Surrogate-model predictions

| crystal | space group | case | method | result |
|---|---|---|---|---|
| fluorite CaF2 | - | Be_Ca–V_Ca complex, q = -2 | ML-predicted r2SCAN | hopping barrier for long-range diffusion 1.49 eV |
| LiTaO3 | - | As interstitial carrying total charge +5, rhombohedral | surrogate r2SCAN | hopping barrier for long-range diffusion 3.06 eV |
| SiC | P63mc | mobile interstitial W with charge +2, 4H | surrogate r2SCAN | hopping barrier for long-range diffusion 2.68 eV |
| ZnTe | - | interstitial Nb atoms with charge +1, zinc-blende | ML-estimated r2SCAN | migration energy 1.21 eV |